Machine-learned estimates follow: all values approximate what the named method would give, and none is a calculation or measurement. Some random noise has been added.

Result for the nearest-neighbour pair of the H interstitial and one vanadium atom in place of a host Si atom in silicon, ML-predicted HSE06 level, binding energy (drop in energy from two distant neutral defects to one neutral pair): 1.9 eV.
Property: interstitial binding energy (relative to the existing neutral cluster and a distant neutral interstitial, positive if bound); system: the complex formed when the Au_i defect joins a monovacancy with four Mg substituted in its first shell in germanium; ML-predicted HSE06 value: 3.8 eV.
Based on ML-predicted HSE06, the interstitial detachment energy (cost of moving the added interstitial far from the cluster, all species neutral) for a single Mn interstitial bound to a vacancy with three N on neighbouring lattice sites in Ge (Fd-3m) is estimated at 2.05 eV.
In ML-predicted HSE06, the defect-pair binding energy associated with the 1NN complex of substitutional Zn on the Ge site with interstitial Mn in SiGe (F-43m) (remark: all defects neutral) is 1.9 eV.
The neutral-pair binding energy that ML-predicted HSE06 assigns to Ru at a site normally held by Ge immediately neighbouring an extra Mo atom between lattice sites in germanium is 1.43 eV.
Using ML-predicted HSE06, we find that the neutral-state binding energy for an interstitial vanadium atom directly beside Sb occupying one Si site in SiGe is -0.2 eV.
Turning to a vacancy with two B and one N on neighbouring lattice sites in germanium, the ML-predicted HSE06 total complex binding energy (summed formation energies of the neutral constituents minus that of the neutral cluster) amounts to 1.9 eV.
System: the Ag_i defect attached to a dopant-vacancy complex of composition SeV in germanium; functional: ML-predicted HSE06; trap binding energy (last interstitial only, all species neutral, positive if trapped): about 3.3 eV.
When the first-neighbour pair formed by a substitutional Al atom and Ru occupying one Si site in Si (Fd-3m) is treated with ML-predicted HSE06, the defect binding energy (pair and separate parts all uncharged, positive means bound) is about 0.26 eV.
The ML-predicted HSE06 value of the neutral complex binding energy for substitutional B on the Ge site and the Hf_Ge substitutional defect side by side in Ge is 0.7 eV.
ML-predicted HSE06 pair binding energy (energy of the isolated neutral defects minus that of the neutral pair) for the nearest-neighbour configuration of the Cl_i defect and the As_Si substitutional defect in silicon: about 1.06 eV.
We report the ML-predicted HSE06 trapping energy (energy released when the neutral cluster binds one more neutral interstitial) for a vacant site bordered by three In in substitutional positions in Si (Fd-3m) with interstitial O attached as 1.94 eV.
